Estimates for ideal, clean interfaces

estimated r2SCAN+rVV10 predicts that Pm-3m TbHg(110) on Pnnm OsSb2(010) (remark: this method failed a lab check: work of separation) has a W$_{sep}$ of 2.03 J m⁻².
estimated r2SCAN+rVV10 gives ruthenium aluminide (110) (Pm-3m) covered by NbGa$_3$(112) (I4/mmm) a W$_{sep}$ of 3.78 J m⁻².
estimated r2SCAN+rVV10 predicts that Fm-3m Ir(111) on Fd-3m ZnAl2S4(110) (remark: this method failed a lab check: work of separation) has a W$_{sep}$ of 1.56 J m⁻².
estimated r2SCAN+rVV10 predicts that Sn(100) on C(110) (diamond structure) (remark: this method failed its lab check) has a W$_{sep}$ of 2.33 J m⁻².